Approximate values from a learned model for real and hypothetical materials (not simulated directly).

ML-r2SCAN+rVV10 and r2SCAN run on Sn₂CaSe₃ [Immm] finished: C44 = 23.7 GPa